Estimated by a model fitted to DFT

ML-estimated HSE06 gives the Ta_Al-Be_i pair in α-Al2O3 an association energy for Ta_Al(-2) + Be_i(0) → Ta_Al–Be_i(-2) of 1.88 eV.
estimated DFT-HSE06 predicts that a complex of zirconium substituting for gallium and an interstitial vanadium atom in β-gallium sesquioxide (C2/m) has a binding energy (positive if bound) for (Zr_Ga-vanadium_i)⁺² formed from Zr_Ga⁺¹ + vanadium_i⁺¹ of -0.33 eV.
ML-estimated HSE06 gives a single Na interstitial as a nearest neighbour of a single Bi atom replacing Si in silicon a complex binding energy, Bi_Si(0) + Na_i(+1) + e⁻ → Bi_Si–Na_i(0) of 0.18 eV.
surrogate HSE06 predicts that a vacancy on the N sublattice directly beside an interstitial Be atom in wurtzite GaN has a defect-pair binding energy for v_N(-1) + Be_i(+2) → v_N–Be_i(+1) of 2.68 eV.